A fitted model's guesses for real and hypothetical materials (not simulated directly).

At the ML-r²SCAN+rVV10 level, P63/mmc PtSn(10-10) on I-42d CaGeN2(101) (remark: this method failed a lab check) shows a work of separation (WoS) of 1.8 J/m².